# Properties predicted by machine learning for real and hypothetical materials

ML-r²SCAN+rVV10 gives tetragonal SrTe2 in I4/mcm a hole effective mass of 0.36 m_0. ML-r²SCAN+rVV10 predicts that monoclinic Al5As3Ra4Se5Te2 in C2/c has a hole effective mass of 1.27 m_0. ML-r²SCAN+rVV10 gives monoclinic AsCs2NaS4 in C2/m a hole effective mass of 2.65 m_0. ML-r²SCAN+rVV10 predicts that Fr2NaTlCl6 in Fm-3m has a hole effective mass of 2.59 m_0.